Within ML-DFT (r2SCAN), the a-SiO$_2$/a-HfO$_2$ interface with Al–Sc oxide interlayer (cation ratio 75:25) (remark: a learned potential made the glass; this method failed a lab check; the HfO2 is largely crystalline) is found to have a threshold shift of 0.07 V.

Within ML-hybrid DFT (HSE06), the LaHfO$_3$F (001) surface (space group P1, no. 1) (from the bulk band edges) is found to have an ionization energy of 7.5 eV.

the interface of Sr$_{0.5}$Pb$_{0.5}$Hf$_{0.25}$Ti$_{0.75}$O$_3$ with La$_{0.5}$Bi$_{0.5}$Al$_{0.25}$Sc$_{0.75}$O$_3$, pseudomorphic on SrTiO$_3$(001) was studied in an ML model of a dielectric-dependent hybrid+SOC (remark: this method failed a lab check), where its electron barrier from the first layer into the second equals 0.9 eV.

Cs$_4$K$_6$Ti$_3$MoBr$_{24}$ (space group P-1, no. 2) was studied in ML-r²SCAN+U+rVV10, where its electron effective mass equals 14 electron masses.

$\mathrm{Cs_{Ra}}$ in RaGa$_2$Si$_2$O$_8$ (space group C2/c, no. 15) (at the chemical potential limit most favorable to the defect) was studied in ML-r²SCAN with HSE06 band edges (remark: further charges may be stable), where its formation energy with Fermi level in mid gap equals 0.7 eV.

The (213) surface of Nb4Si3 (space group I4/mcm) was studied in ML-BEEF-vdW, on RPBE's structures, where its adsorption energy of OH by BEEF-vdW equals -1.7 eV.

Within ML-r²SCAN+D3, glassy Si$_{0.14}$Sb$_{0.26}$Se$_{0.6}$ (remark: a learned potential made the glass) is found to have a formation energy of -0.3 eV/atom.

the Sr$_2$MnGe$_2$O$_7$ (100) surface (space group P-42$_1$m, no. 113) (from the bulk band edges) was studied in ML-r²SCAN+U, where its ionization energy equals 5.8 eV.